Estimates, from a fitted model

Columns: ML-estimated modulus of rigidity [GPa]; ML-estimated volume per atom [Å³/atom]
cobalt sulfide (Co2S3) = 60 14.78
Ti3Si0.2Ge0.8C2 = 133 12.21
nickel strontium fluoride (Ni0.42Sr0.58F2) = 38.5 13.44
V-Ga-Ni compound V2GaNi = 70 13.08
Ag-Bi-Ni compound AgBiNi = 27.8 18.49
NbW2 (space group Fd-3m) = 97 16.96
dysprosium nickel silicide (Dy2Ni2Si) (space group No. 71) = 41.3 18.01
Li-Nd compound LiNd = 11.9 28.6
Y3MnNb2B12C = 179 10.22
copper lithium sulfide (Cu1.7Li0.1S) = 25.3 15.51
zinc titanium palladium antimonide (ZnTiPd2Sb2) = 38.4 19.41
erbium zirconium oxide (Er2Zr2O7) = 93 12.96
Be4.85Al0.15Pt = 115 9.13
CsC7 = 65 13.67
Hf-Zn compound HfZn = 52 18.08
Ce-Pt-Pb compound CePt2Pb8 = 20.5 26.9
Tb-Er compound Tb0.15Er0.85 (space group No. 225) = 26.4 30.8
I13Lu3Zn2 = 7.3 39.4
ordered Zn0.5Mg0.5F2 = 41.9 11.24
Al0.04Si0.96H0.019O1.984 = 46.0 13.16
vanadium gallium boride (V2GaB) = 110 11.97
Sm2Te2O7 = 38.4 15.11
barium tungsten oxide (BaW2O5) = 65 13.56
titanium palladium nitride (Ti3PdN2) = 105 11.83
Sn0.9B0.1O2 = 89 11.63
cerium silver magnesium phosphide (CeAgMgP2) = 37.2 21.4
O4C = 6.2 13.61
LaF2Rh3 = 59 15.48
strontium calcium palladium oxide (Sr0.77Ca0.23PdO2) = 43.8 13.98
LiRh2 = 53 14.47
Fe2.925Ca0.0203Sr0.0607Mg0.069Al1.9Si3O12 = 94 9.61
MgH1.69F0.31 = 36.2 9.76